Calculated results with some random noise added

2H-AlN, vacancy–Zr complex (VAl–ZrAl) by approximate HSE06 hybrid DFT (remark: v_Al can rearrange into a lower defect) => pair binding energy for $\mathrm{Zr_{Al}}^{1+}$ + $\mathrm{V_{Al}}^{0}$ ⇌ ($\mathrm{Zr_{Al}}$-$\mathrm{V_{Al}}$)$^{1+}$ (isolated defects minus complex) 0.14 eV
anatase TiO2 [I41/amd], Al on Ti's site next to a vacancy of O by approximate HSE06 hybrid DFT => pair binding energy for $\mathrm{Al_{Ti}}^{0}$ + $\mathrm{V_{O}}^{2+}$ ⇌ ($\mathrm{Al_{Ti}}$-$\mathrm{V_{O}}$)$^{2+}$ (isolated defects minus complex) 0.35 eV
InGaZnO4 [P2/m], Li on Zn's site next to W on In's site, an ordered alloy by approximate HSE06 hybrid DFT => pair binding energy for $\mathrm{Li_{Zn}}^{1-}$ + $\mathrm{W_{In}}^{1+}$ ⇌ ($\mathrm{Li_{Zn}}$-$\mathrm{W_{In}}$)$^{0}$ (isolated defects minus complex) 0.2 eV
o-HfO$_{2}$ [Pca2$_{1}$], Zr–Si complex (ZrHf–SiHf) by approximate HSE06 hybrid DFT => pair binding energy for $\mathrm{Si_{Hf}}^{0}$ + $\mathrm{Zr_{Hf}}^{0}$ ⇌ ($\mathrm{Si_{Hf}}$-$\mathrm{Zr_{Hf}}$)$^{0}$ (isolated defects minus complex) 0.16 eV
diamond cubic Si, O–Te complex ($\mathrm{O_{i}}$–$\mathrm{Te_{Si}}$) by approximate HSE06 hybrid DFT => pair binding energy for $\mathrm{Te_{Si}}^{0}$ + $\mathrm{O_{i}}^{0}$ ⇌ ($\mathrm{Te_{Si}}$-$\mathrm{O_{i}}$)$^{0}$ (isolated defects minus complex) 0.51 eV
β-Si$_{3}$N$_{4}$ [P6$_{3}$/m], Si–Hf complex (SiN–HfSi) by approximate HSE06 hybrid DFT (remark: some electrons of Hf_Si–Si_N(-3) may be the host's own; some electrons of Hf_Si(-2) may be the host's own) => pair binding energy for $\mathrm{Hf_{Si}}^{2-}$ + $\mathrm{Si_{N}}^{1-}$ ⇌ ($\mathrm{Hf_{Si}}$-$\mathrm{Si_{N}}$)$^{3-}$ (isolated defects minus complex) 0 eV
tungstenite (WS$_{2}$) [P6$_{3}$/mmc], Nb–C complex (NbW–CS) by approximate HSE06 hybrid DFT => pair binding energy for neutral pair from neutral constituents (isolated defects minus complex) -0.72 eV
α-Al2O3 [R-3c], N on O's site next to Y on Al's site by approximate HSE06 hybrid DFT => pair binding energy for Fermi level at the conduction band minimum (isolated defects minus complex) -0.51 eV
h-BN [P63/mmc], N on B's site next to a vacancy of B by approximate HSE06 hybrid DFT (remark: v_B can rearrange into a lower defect) => pair binding energy for $\mathrm{N_{B}}^{1+}$ + $\mathrm{V_{B}}^{1-}$ ⇌ ($\mathrm{N_{B}}$-$\mathrm{V_{B}}$)$^{0}$ (isolated defects minus complex) 2.86 eV
wurtzite ZnO [P63mc], N on O's site next to interstitial H by approximate HSE06 hybrid DFT (remark: N_O–H_i(+4) may not be converged; the host may rearrange around N_O(+3)) => pair binding energy for $\mathrm{N_{O}}^{3+}$ + $\mathrm{H_{i}}^{1+}$ ⇌ ($\mathrm{N_{O}}$-$\mathrm{H_{i}}$)$^{4+}$ (isolated defects minus complex) -1.31 eV
beta-Ga$_{2}$O$_{3}$, Ti–In complex (TiGa–InGa) by approximate HSE06 hybrid DFT => pair binding energy for $\mathrm{In_{Ga}}^{0}$ + $\mathrm{Ti_{Ga}}^{0}$ ⇌ ($\mathrm{In_{Ga}}$-$\mathrm{Ti_{Ga}}$)$^{0}$ (isolated defects minus complex) 0.08 eV
C [Fd-3m], Ge on C's site next to Ge on C's site by approximate HSE06 hybrid DFT => pair binding energy for $\mathrm{Ge_{C}}^{0}$ + $\mathrm{Ge_{C}}^{0}$ ⇌ ($\mathrm{Ge_{C}}$-$\mathrm{Ge_{C}}$)$^{0}$ (isolated defects minus complex) -2.74 eV